FrYGeSe<sub>3</sub> in P2<sub>1</sub>/m | ML-r2SCAN+SOC | r2SCAN band gap with spin-orbit coupling 1.29 eV
AgYCdS3 in P21/m | ML-r2SCAN+SOC | r2SCAN band gap with spin-orbit coupling 1.64 eV
CH<sub>4</sub>P<sub>2</sub>S in Pnma | ML-r2SCAN+SOC | r2SCAN band gap with spin-orbit coupling 3.32 eV
CaBeAlPN<sub>4</sub> in P3<sub>1</sub> | ML-r2SCAN+SOC | r2SCAN band gap with spin-orbit coupling 4.23 eV
CsLiHgS2 in Cm | ML-r2SCAN+SOC | r2SCAN band gap with spin-orbit coupling 2.03 eV
LaHgGeBr in R-3m | ML-r2SCAN+SOC | r2SCAN band gap with spin-orbit coupling 0.42 eV
Li2SrZn2S4 in C2/m | ML-r2SCAN+SOC | r2SCAN band gap with spin-orbit coupling 2.95 eV
C<sub>7</sub>H<sub>2</sub>AgF<sub>4</sub>NO in P-1 | ML-r2SCAN+SOC | r2SCAN band gap with spin-orbit coupling 2.13 eV